- PbUO4 in Pbcm: ML-r2SCAN meta-GGA bulk modulus divided by modulus of rigidity 2.3
- Sr3Bi2Sb2Au4 in Immm, no. 71: ML-r2SCAN meta-GGA bulk modulus divided by modulus of rigidity 2.7
- Rh4Ir2AgNi6Ga10 in P6/mmm, no. 191: ML-r2SCAN meta-GGA bulk modulus divided by modulus of rigidity 2.8
- intermetallic GdHg in Pm-3m, no. 221: ML-r2SCAN meta-GGA bulk modulus divided by modulus of rigidity 2.7
- Hf6Al5As (hafnium aluminum arsenide) in Immm, no. 71: ML-r2SCAN meta-GGA bulk modulus divided by modulus of rigidity 1.8
- Na3Ag2B4AsS10 in Cc: ML-r2SCAN meta-GGA bulk modulus divided by modulus of rigidity 2.3
- Zr2S (zirconium sulfide) in I4/mmm, no. 139: ML-r2SCAN meta-GGA bulk modulus divided by modulus of rigidity 2.4
- Au2ZnIn6 in Immm: ML-r2SCAN meta-GGA bulk modulus divided by modulus of rigidity 3.0
- intermetallic Sc6AgPt in I4/mmm, no. 139: ML-r2SCAN meta-GGA bulk modulus divided by modulus of rigidity 2.1
- RbAgS in Cmcm: ML-r2SCAN+rVV10 bulk modulus divided by modulus of rigidity 2.4
- Rb3HCr2O8 in C2/c, no. 15: ML-r2SCAN meta-GGA bulk modulus divided by modulus of rigidity 2.1
- C12H17OV in P21, no. 4: ML-r2SCAN+rVV10 bulk modulus divided by modulus of rigidity 1.9